monoclinic Sr3Nb3Cr2In13Ir3 (Pm) by ML-r2SCAN => imaginary part of the dielectric constant due to interband transitions at 0.75 eV 38.8
triclinic Lu12GaSb4As2C3S2 (P-1) by ML-r2SCAN => imaginary part of the dielectric constant due to interband transitions at 0.75 eV 12.0
hexagonal NbPdMn (P-6m2) by ML-r2SCAN => imaginary part of the dielectric constant due to interband transitions at 0.75 eV 48.2
hexagonal TiRhPd (P63/mmc) by ML-r2SCAN => imaginary part of the dielectric constant due to interband transitions at 0.75 eV 28.6
tetragonal As3Si4Al (I4/mmm) by ML-r2SCAN => imaginary part of the dielectric constant due to interband transitions at 0.75 eV 3.20
ErPtIn (P-62m) by ML-r2SCAN => imaginary part of the dielectric constant due to interband transitions at 0.75 eV 29.3
Co2PdAl (P4/mmm) by ML-r2SCAN => imaginary part of the dielectric constant due to interband transitions at 0.75 eV 38.0
Zr6ON2 (P-31m) by ML-r2SCAN => imaginary part of the dielectric constant due to interband transitions at 0.75 eV 29.0
monoclinic V2CoNi4 (C2/m) by ML-r2SCAN => imaginary part of the dielectric constant due to interband transitions at 0.75 eV 58
orthorhombic Pt3Ga2As (Pnma) by ML-r2SCAN => imaginary part of the dielectric constant due to interband transitions at 0.75 eV 50.6
Ho3Mg3Zn2Ga4Pt6 (Cm) by ML-r2SCAN => imaginary part of the dielectric constant due to interband transitions at 0.75 eV 57
orthorhombic Li15Y10Mg7Zn2 (Pmna) by ML-r2SCAN => imaginary part of the dielectric constant due to interband transitions at 0.75 eV 53